Machine-learning estimates, not calculations

rhombohedral LaAlO3, V_O-Co_i complex by ML-estimated HSE06 → binding energy with pair and constituents neutral 1.02 eV
zinc-blende InP (space group F-43m), S on P's site next to W on In's site by surrogate HSE06 → fixed-charge binding energy (q = +2) 0 eV
SnO, mobile interstitial Mo, q = +3, tetragonal by ML-r2SCAN → migration barrier 1.28 eV
theta-Al2O3 (space group C2/m), Sr occupying one Al site immediately neighbouring the V_Al defect by ML-estimated HSE06 → binding energy of the -1 complex 1.66 eV